Crystal  Method  Free energy of grain boundary segregation [eV]
calcium in nickel at 900 K  ML-r2SCAN  -1.6
germanium in palladium at 400 K  ML-r2SCAN  -0.6
La in W at 500 K  ML-r2SCAN  -2.7
nitrogen in titanium at 400 K  ML-r2SCAN  -0.1
tin in gold at 700 K  ML-r2SCAN  -0.3
zirconium in nickel at 400 K  ML-r2SCAN  -1.2
indium in silver at 500 K  ML-r2SCAN  -0.1
yttrium in silver at 600 K  ML-r2SCAN  -0.4